Crystal	Space group	Case	Functional	Remark	Result
Mg3Ga6Ag3Sn4	I41/a	-	ML-r2SCAN	-	plasma frequency 4.38 eV
Cd0.125Mg0.875S/In0.25Ga0.75P on Ge(001)	-	-	ML-HSE06 + spin-orbit coupling	this method failed a lab check	hole barrier from Cd0.125Mg0.875S into In0.25Ga0.75P -1.94 eV
Y10WS8N3	I4/mmm	(001) surface	ML-r2SCAN	-	work function Φ 2.54 eV
Al6RhIn3	R3m	-	ML-r2SCAN	-	plasma frequency 5.29 eV
amorphous Ge73Nb19Mo8 oxide	-	-	ML-r2SCAN+rVV10	a learned potential made the glass	density (d) 3.80 g/cm^3
Sr8PtWO12	R-3c	-	ML-r2SCAN	without LO-TO splitting	highest phonon wavenumber at q = 0 (without LO–TO splitting) 679 1/cm
Sc5Si3 deposited on AlN (10-10)	-	-	ML-r2SCAN	-	specific interfacial energy 1.51 J m⁻²
ML SnO supported on Au (111)	-	-	ML-r2SCAN+rVV10 with HSE06 band edges	this method failed a lab check	Ec − EF at the interface 1.49 eV